Throughout this document, values are a machine-learned model's estimates of what the named functional would produce, not calculations or measurements. Some random noise has been added.

The ML-predicted HSE06 result for the pair binding energy (energy of the isolated neutral defects minus that of the neutral pair) of a complex of the Nb interstitial and a single Mn atom replacing Si at nearest-neighbour separation in Si (Fd-3m) is 2.4 eV.
The entry for the 1NN complex of substitutional B on the Si site with substitutional Na in Si (remark: all defects neutral) records the ML-predicted HSE06 pair binding energy as 1.2 eV.
The ML-predicted HSE06 data give the pair stabilization energy (energy saved by combining two neutral defects into a neutral complex) for a complex of substitutional Y and the S_i defect at nearest-neighbour separation in silicon as 1.9 eV.
The entry for the vacancy-dopant cluster As3GeV in Si records the ML-predicted HSE06 vacancy-dopant cluster binding energy (amount by which the neutral cluster lies below all its isolated neutral parts) as about 5.4 eV.
Checked the ML-predicted HSE06 neutral-interstitial binding energy for the SnV cluster in Si (Fd-3m) with a single Pt interstitial attached and got 4.00 eV.
Note on a defect pair in Si with interstitial Pd next to Ru at an interstitial site: defect binding energy (pair and separate parts all uncharged, positive means bound) with ML-predicted HSE06 is 0.8 eV.
Turning to N on a host lattice site immediately neighbouring Se substituting for Ge in Ge (Fd-3m), the ML-predicted HSE06 neutral complex binding energy amounts to 1.6 eV.
We report the ML-predicted HSE06 neutral-state binding energy for silicon with a substitutional S atom sitting right next to a single W interstitial as 0.9 eV.
In this work, the interstitial binding energy (relative to the existing neutral cluster and a distant neutral interstitial, positive if bound) for the defect in Si (Fd-3m) made by adding an interstitial Ru atom to a vacancy whose nearest neighbours include four Ge at the ML-predicted HSE06 level is 3.4 eV.
The entry for a monovacancy with three S and one Zn substituted in its first shell in Si records the ML-predicted HSE06 total complex binding energy (summed formation energies of the neutral constituents minus that of the neutral cluster) as 9.9 eV.
With ML-predicted HSE06, the binding energy (separated minus paired, all defects neutral) for a defect pair in SiGe (F-43m) with the Ge monovacancy next to Ba substituting for Ge is about 3.1 eV.
Result for Cu at a site normally held by Si and one Zr atom in place of a host Si atom in adjacent positions in the SiGe (F-43m) lattice (remark: all defects neutral), ML-predicted HSE06 level, defect-defect binding energy: 1.3 eV.
The ML-predicted HSE06 result for the overall binding energy of a vacant site bordered by two In and one N in substitutional positions in silicon (remark: all defects neutral) is 5.5 eV.
If you need the interstitial detachment energy (cost of moving the added interstitial far from the cluster, all species neutral) for interstitial N bound to a complex of one vacancy and four C on adjoining lattice sites in silicon, ML-predicted HSE06 gives 1.75 eV.
At the ML-predicted HSE06 level, the pair dissociation energy (energy needed to split the neutral pair into isolated neutral defects) for a pair of adjacent defects in Ge (Fd-3m) comprising the Cr-on-Ge substitution and O substituting for Ge is 2.0 eV.
